Estimated by a model fitted to DFT

## monoclinic ZrO2, carbon replacing a zirconium atom paired with fluorine substituting for oxygen
estimated HSE06 results
remark: shallow levels aren't counted
ε(+1/-1) above the valence band maximum: 3.99 eV

## theta-Al2O3 [C2/m], complex of an Al_O substitution and Zn substituting for Al
estimated HSE06 results
remark: shallow levels aren't counted
transition level above valence band (-1/-2): 5.24 eV

## wurtzite AlN, silicon replacing an aluminum atom next to substitutional strontium on the aluminum sublattice
surrogate HSE06 results
remark: shallow levels aren't counted
location of ε(+2/+1) above the valence band edge: 0.28 eV

## 4H-SiC [P63mc], interstitial Be atom paired with Cd occupying one C site at nearest-neighbour distance
ML-estimated HSE06 results
remark: shallow levels aren't counted
ε(+2/+1) referenced to the valence band edge: 0.4 eV

## zinc-blende GaAs [F-43m], interstitial Na adjacent to Zr at a site normally held by Ga
ML-predicted HSE06 results
remark: shallow levels aren't counted
transition level above valence band (+2/0): 1.22 eV

## zinc-blende ZnS, Na-on-Zn substitution directly beside O occupying one S site
surrogate HSE06 results
remark: shallow levels aren't counted
energy of the 0/-1 transition above the valence band top: 0.61 eV

## HfO2 [Pca21], substitutional Si on the Hf sublattice next to W substituting for Hf
estimated HSE06 results
remark: shallow levels aren't counted
E(-6/-8) − E_VBM: 5.94 eV

## ZrSiO4 [I41/amd], complex of boron substituting for zirconium and a Nb_Si substitution
surrogate HSE06 results
remark: shallow levels aren't counted
transition level above valence band (+2/+1): 0.22 eV

## Hf0.5Zr0.5O2 in hafnia's polar orthorhombic form, with Hf and Zr in alternate (001) planes, W on Hf's site next to Zn on Hf's site
estimated HSE06 results
remark: shallow levels aren't counted
transition level above valence band (+3/+2): 0.29 eV

## rock-salt MgO, Hf substituting for Mg beside Cl at an O site
ML-HSE06 results
remark: shallow levels aren't counted
(+1/0) level measured from the valence band maximum: 6.38 eV

## bulk 2H-MoS2, missing sulfur atom beside magnesium substituting for molybdenum
estimated HSE06 results
remark: shallow levels aren't counted
-1/-2 thermodynamic level (from VBM): 0.93 eV

## rutile GeO2 [P42/mnm], lanthanum in place of one germanium atom paired with a germanium vacancy
ML-HSE06 results
remark: shallow levels aren't counted
+1/0 charge-state transition energy above the VBM: 0.88 eV

## silicon, substitutional Bi on the Si sublattice paired with interstitial Na
ML-estimated HSE06 results
remark: shallow levels aren't counted
ε(+1/0) above the valence band maximum: 0.95 eV

## bulk 2H-WSe2, Zr on W's site next to a vacancy of W
ML-predicted HSE06 results
remark: shallow levels aren't counted
position of the -1/-2 level above the VBM: 0.72 eV

## zircon-type HfSiO4, F on O's site next to Se on O's site
estimated HSE06 results
remark: shallow levels aren't counted
ε(+4/+3) above the valence band maximum: 0.1 eV

## wurtzite BeO, nearest-neighbor pair of Mo on the Be site and Ge in place of one Be atom
estimated HSE06 results
remark: shallow levels aren't counted
+4/+3 level, VBM-referenced: 2.74 eV

## hexagonal GaN, oxygen interstitial beside strontium on the gallium site
ML-HSE06 results
remark: shallow levels aren't counted
transition level above valence band (0/-1): 1.15 eV

## sinoite (Si2N2O), N monovacancy as a nearest neighbour of a single Mg atom replacing Si
surrogate HSE06 results
remark: shallow levels aren't counted
(-2/-3) level measured from the valence band maximum: 5.66 eV

## cuprite (Cu2O), complex of a single S atom replacing O and Si at a site normally held by Cu at nearest-neighbour separation
estimated HSE06 results
remark: shallow levels aren't counted
transition level above valence band (0/-1): 1.81 eV

## rutile SnO2, substitutional Mg on the Sn site with one C atom in place of a host O atom as its nearest neighbour
ML-HSE06 results
remark: shallow levels aren't counted
ε(+4/+2) − E_V: 1.58 eV

## alpha-quartz SiO2 [P3221], Ca on Si's site next to interstitial F
ML-estimated HSE06 results
remark: shallow levels aren't counted
transition level above valence band (0/-1): 2.22 eV

## β-Ga2O3, As substituting for Ga paired with interstitial H
estimated HSE06 results
remark: shallow levels aren't counted
+3/+1 charge-state transition energy above the VBM: 2.36 eV

## zinc-blende CdTe, silicon substituting for tellurium beside silver replacing a cadmium atom
ML-predicted HSE06 results
remark: shallow levels aren't counted
thermodynamic charge transition level (+1/-1) from the valence band: 0.34 eV

## bixbyite In2O3, nearest-neighbor pair of Cl on the O site and C substituting for O
ML-predicted HSE06 results
remark: shallow levels aren't counted
energy of the +3/+1 transition above the valence band top: 2.39 eV

## cubic BN, Ba substituting for B in the first coordination shell of substitutional C on the N site
ML-predicted HSE06 results
remark: shallow levels aren't counted
thermodynamic charge transition level (-1/-2) from the valence band: 3.95 eV

## zinc-blende GaSb [F-43m], K on Ga's site next to Zn on Ga's site
surrogate HSE06 results
remark: shallow levels aren't counted
energy of the -2/-3 transition above the valence band top: 0.59 eV

## zinc-blende AlAs, Sc occupying one Al site paired with O at a site normally held by As at nearest-neighbour distance
estimated HSE06 results
remark: shallow levels aren't counted
(+1/0) level measured from the valence band maximum: 1.25 eV

## wurtzite ZnO, complex of interstitial Mn and substitutional Ga on the Zn site at nearest-neighbour separation
ML-predicted HSE06 results
remark: shallow levels aren't counted
transition level above valence band (+2/+1): 1.54 eV

## cubic Sc2O3 [Ia-3], carbon at an oxygen site paired with sodium at a scandium site
ML-estimated HSE06 results
remark: shallow levels aren't counted
0/-1 charge-state transition energy above the VBM: 3.67 eV

## InGaZnO4 [P2/m], 1NN complex of Li at a site normally held by Ga with the Se_O substitutional defect, an ordered alloy
surrogate HSE06 results
remark: shallow levels aren't counted
0/-1 level, VBM-referenced: 1.84 eV

## rutile TiO2, F_O substitutional defect directly beside an extra C atom between lattice sites
ML-HSE06 results
remark: shallow levels aren't counted
-1/-2 level, VBM-referenced: 3.38 eV

## cubic Y2O3 [Ia-3], F_i defect adjacent to W substituting for Y
ML-predicted HSE06 results
remark: shallow levels aren't counted
transition level above valence band (+2/+1): 2.57 eV